# Approximate values from a learned model (not first-principles results)

ML-r2SCAN run on Ba3RhSn3 (C2/m) finished: elastic constant C13 = 22 GPa
ML-r2SCAN run on La2MnGe3 (P6/mmm) finished: elastic constant C13 = 39 GPa
ML-r2SCAN run on SmPtP (P63/mmc) finished: elastic constant C13 = 86 GPa
ML-r2SCAN run on Rh4Pd5 (I4/mmm) finished: elastic constant C13 = 165 GPa
ML-r2SCAN run on Y4Mg3GaAu13 (P42/mmc) finished: elastic constant C13 = 86 GPa
ML-r2SCAN run on Sc3FeMn8 (P1) finished: elastic constant C13 = 25 GPa
ML-r2SCAN run on scandium oxyorthosilicate (C2/c) finished: elastic constant C13 = 94 GPa
ML-r2SCAN+rVV10 run on Rb2La9InGa3Se21 (R3) finished: elastic constant C13 = 33 GPa
ML-r2SCAN run on Fe2Rh3Sn (Cmmm) finished: elastic constant C13 = 171 GPa
ML-r2SCAN run on MgCo (P4/mmm) finished: elastic constant C13 = 57 GPa
ML-r2SCAN run on VPt2Ag (P4/mmm) finished: elastic constant C13 = 138 GPa
ML-r2SCAN+rVV10 run on In2Sn5Bi2 (C2/m) finished: elastic constant C13 = 38 GPa
ML-r2SCAN run on LaHgAsS (P4/nmm) finished: elastic constant C13 = 43 GPa
ML-r2SCAN+U run on CaLaSbSnO6 (I-4) finished: elastic constant C13 = 87 GPa
ML-r2SCAN run on IrNi2Sn (P63/mmc) finished: elastic constant C13 = 133 GPa
ML-r2SCAN run on Ba5Ra7Ga16Sb8 (P4/mmm) finished: elastic constant C13 = 20 GPa
ML-r2SCAN run on Zr4IrCu (Cmmm) finished: elastic constant C13 = 109 GPa
ML-r2SCAN+rVV10 run on ZrSn2Se6 (C2/m) finished: elastic constant C13 = 18 GPa
ML-r2SCAN run on Ca4La12MgNi6Sn3 (Pm) finished: elastic constant C13 = 28 GPa
ML-r2SCAN run on Mn2Al13 (P-1) finished: elastic constant C13 = 50 GPa
ML-r2SCAN run on Sm6Er2MnV5Mo4 (P-3) finished: elastic constant C13 = 47 GPa
ML-r2SCAN run on HfPd4Sn3 (I4/mmm) finished: elastic constant C13 = 114 GPa
ML-r2SCAN run on CrAgPt6 (P4/mmm) finished: elastic constant C13 = 189 GPa
ML-r2SCAN run on Ag2Sb3NbS8 (C2) finished: elastic constant C13 = 21 GPa